Surrogate-model predictions for real and hypothetical materials (not calculations)

SnI₄ (P2₁/c) by ML-r²SCAN+rVV10 -> bulk modulus B 8.6 GPa
HgRbBrF₂ (P2₁/m) by ML-r²SCAN+rVV10 -> bulk modulus B 24.6 GPa